Output of a DFT surrogate for known or invented materials.

In0.6875Ga0.3125As/In0.25Al0.75As on Zn0.75Cd0.25Se(001)
functional: ML-HSE06 + spin-orbit coupling
remark: this method failed a lab check
ΔEc (In0.25Al0.75As relative to In0.6875Ga0.3125As): 0.9 eV

InAs/In0.5625Ga0.4375As0.8125Sb0.1875 interface, pseudomorphic on InAs(001)
functional: ML-HSE06 + spin-orbit coupling
remark: this method failed a lab check
ΔEc (In0.5625Ga0.4375As0.8125Sb0.1875 relative to InAs): 0.1 eV

In0.8125Al0.1875As0.1875P0.8125/GaAs0.1875P0.8125 on Zn0.875Cd0.125Se(001)
functional: ML-HSE06 + spin-orbit coupling
remark: this method failed a lab check
ΔEc (GaAs0.1875P0.8125 relative to In0.8125Al0.1875As0.1875P0.8125): 0.1 eV

InGaAs (In content 50%)/In0.5Al0.125Ga0.375As0.8125Sb0.1875 interface, pseudomorphic on AlSb(001)
functional: ML-HSE06 + spin-orbit coupling
remark: this method failed a lab check
ΔEc (In0.5Al0.125Ga0.375As0.8125Sb0.1875 relative to In0.5Ga0.5As): 0.2 eV